{"formula": "monolayer phosphorene on Sn(100)", "xc": "ML-r2SCAN+rVV10 with HSE06 band edges", "remark": "this method failed a lab check", "electron barrier height [eV]": 0.45}
{"formula": "Na3V3Cu10S14", "sg": "Pccm", "xc": "ML-DFT-r2SCAN", "total (electronic + ionic) dielectric constant": 8.8}